Estimated by a model fitted to DFT

Task: estimate the ML-r²SCAN+rVV10 result for delafossite PtCoO2(11-20) on orthorhombic TlI(001) (remark: this method failed a lab check: work of separation).
Answer: separation work 0.95 J m⁻²

Q: What does ML-r²SCAN+rVV10 give for Pm-3m SrHg(111) on Pnma LaInO3(110) (remark: this method failed a lab check: work of separation)?
A: The separation work is 1.61 J m⁻².